Estimated by a model fitted to DFT

When a nearest-neighbor pair of a Cd atom occupying a Sn site and a Ca atom occupying a Sn site in rutile SnO2 is calculated with ML-predicted HSE06 (remark: shallow levels aren't counted), the thermodynamic -2/-3 level above the valence band is 1.99 eV. We ran surrogate HSE06 on the first-neighbour pair formed by Ag at a site normally held by Ge and S substituting for Ge in α-Ge (remark: shallow levels aren't counted) and found that its ε(+1/0) − E_V is 0.15 eV.